Neural-network predictions for possibly hypothetical materials (not simulated directly).

We ran ML-r2SCAN+rVV10 on Fm-3m KF(100) on P4/nmm PrOI(001) (remark: this method failed a lab check) and found that its ideal work of separation (W_sep) is 0.17 J/m2.
When cubic HgF2(110)/cubic Fe(100) is calculated with ML-r2SCAN+rVV10 (remark: this method failed a lab check), the ideal work of separation (W_sep) is 3.02 J/m2.
When cubic ThN(100)/rhombohedral SrCN2(01-12) is calculated with ML-r2SCAN+rVV10 (remark: this method failed a lab check), the ideal work of separation (W_sep) is 0.81 J/m2.
When I41/amd BaCu2O2(100) on Pm-3n Cr3Si(110) is calculated with ML-r2SCAN+rVV10 (remark: this method failed a lab check), the ideal work of separation (W_sep) is 2.93 J/m2.
We ran ML-r2SCAN+rVV10 on orthorhombic BaZnOS(110)/rhombohedral Bi2Te3(0001) (remark: this method failed a lab check) and found that its ideal work of separation (W_sep) is 0.43 J/m2.
When monoclinic Mg3P2O8(011)/cubic Si(111) is calculated with ML-r2SCAN+rVV10 (remark: this method failed a lab check), the ideal work of separation (W_sep) is 0.91 J/m2.
When cubic Cu(111)/cubic BaS(100) is calculated with ML-r2SCAN+rVV10 (remark: this method failed a lab check), the ideal work of separation (W_sep) is 0.89 J/m2.
When cubic TbTe(100)/cubic MgPd(110) is calculated with ML-r2SCAN+rVV10 (remark: this method failed a lab check), the ideal work of separation (W_sep) is 1.43 J/m2.